ML-HSE06 + spin-orbit coupling predicts that an In0.5Al0.0625Ga0.4375As/In0.25Al0.75As0.25Sb0.75 heterostructure on InP(001) has a predicted E_g(In0.25Al0.75As0.25Sb0.75) of 1.1 eV.
ML-HSE06 + spin-orbit coupling gives an AlAsP (P content 12.5%)/GaAsP (P content 6.25%) heterostructure on InP(110) a predicted E_g(GaAs0.9375P0.0625) of 0.55 eV.
ML-HSE06 + spin-orbit coupling predicts that an In0.1875Ga0.8125As0.5Sb0.5/In0.3125Al0.375Ga0.3125P heterostructure on In0.5Al0.5As(001) has a predicted E_g(In0.3125Al0.375Ga0.3125P) of 1.6 eV.
ML-HSE06 + spin-orbit coupling gives an InAlSb (In content 56.25%)/In0.6875Ga0.3125As0.6875Sb0.3125 heterostructure on GaSb(001) a predicted E_g(In0.6875Ga0.3125As0.6875Sb0.3125) of 0.13 eV.
ML-HSE06 + spin-orbit coupling predicts that an InAlSb (In content 81.25%)/GaPSb (Sb content 43.75%) heterostructure on InP(001) has a predicted E_g(GaP0.5625Sb0.4375) of 1.0 eV.
ML-HSE06 + spin-orbit coupling gives an InGaAs (In content 43.75%)/In0.6875Ga0.3125As0.75Sb0.25 heterostructure on In0.375Al0.625As(001) a predicted E_g(In0.6875Ga0.3125As0.75Sb0.25) of 0.22 eV.
ML-HSE06 + spin-orbit coupling gives an In0.3125Al0.4375Ga0.25N/AlGaN (Al content 25%) heterostructure on GaN(0001) a predicted E_g(Al0.25Ga0.75N) of 3.7 eV.
ML-HSE06 + spin-orbit coupling gives an AlGaP (Al content 31.25%)/AlGaAs (Al content 25%) heterostructure on In0.625Al0.375As(001) a predicted E_g(Al0.25Ga0.75As) of 0.8 eV.